These calculated values have been blurred a little, so none is exact

Q: What does approximate HSE06 hybrid DFT give for the complex formed by Y substituting for Hf and Sc substituting for Hf (Y_Hf–Sc_Hf) in hafnium oxide (Pca2_1, #29) (remark: the host may rearrange around Sc_Hf–Y_Hf(0))?
A: The pairing energy (> 0 is attractive) for Sc_Hf⁰ + Y_Hf⁰ → (Sc_Hf–Y_Hf)⁰ is 0.87 eV.

Q: What does approximate HSE06 hybrid DFT give for the complex formed by Cl substituting for S and Ag substituting for Zn (Cl_S–Ag_Zn) in zinc blende ZnS (F-43m, #216)?
A: The pairing energy (> 0 is attractive) for Ag_Zn⁻¹ + Cl_S⁺¹ → (Ag_Zn–Cl_S)⁰ is 0.54 eV.

Q: What does approximate HSE06 hybrid DFT give for the complex formed by La substituting for Zr and La substituting for Zr (La_Zr–La_Zr) in ordered Hf0.5Zr0.5O2 (Pc, #7) (ordered arrangement of the alloy atoms)?
A: The pairing energy (> 0 is attractive) for La_Zr⁻¹ + La_Zr⁻¹ → (La_Zr–La_Zr)⁻² is -0.29 eV.

Task: estimate the approximate HSE06 hybrid DFT result for the complex formed by a Sb substitutional and a Ga substitutional (Sb_Si–Ga_Si) in silicon.
Answer: pairing energy (> 0 is attractive) for Ga_Si⁻¹ + Sb_Si⁺¹ → (Ga_Si–Sb_Si)⁰ 0.16 eV